Output of a DFT surrogate for real and hypothetical materials (not simulated directly)

* Be4BPS4 in R3m: ML-r²SCAN+rVV10 and r²SCAN electron polaron binding 25 meV
* Zn2DyNbO6 in P21/c: ML-r²SCAN electron polaron binding 226 meV
* Sc2Sb2Se3S3 in Pnma, no. 62: ML-r²SCAN+rVV10 and r²SCAN electron polaron binding 38 meV
* Na2NbSe3 in C2/m, no. 12: ML-r²SCAN+rVV10 and r²SCAN electron polaron binding 50 meV